Estimates, from a fitted model

# ML-estimated bulk modulus [gigapascals]; ML-estimated thermal conductivity [W/(m K)]; ML-estimated point of fusion [K]; ML-estimated enthalpy of formation [eV/atom]
LiTlSe2 | 31.8 1.42 829 -0.66
BaLa1.7Pr0.3Se4 | 55 0.90 1830 -2.28
Yb(CoSb3)4 | 93 2.75 1184 -0.26
Ba0.47La0.53FeO2.833 (Pm-3m, cubic) | 144 4.69 1825 -2.64
La2AgP2O | 86 1.75 1762 -1.86
Ho2Ti2S7 | 83 0.93 1536 -1.84
TiPt2O4 | 227 7.2 1625 -1.58
CrSb2Br2O11 | 31.5 2.17 779 -0.90
V(PdSb3)4 | 88 2.57 942 -0.27
Pb2Ni2S2P2O13 | 63 1.93 1222 -1.73
Ti17Si5Os2N9 | 217 12.0 2355 -1.35
Tl2Te5 | 20.2 0.53 659 -0.13
B0.59C0.41N0.67 | 301 220 1576 -0.75
KFeGe | 30.1 3.99 1033 -0.12
Ru2As | 219 5.9 1643 -0.17
Cd3ReSe5 | 38.6 1.08 1185 -0.47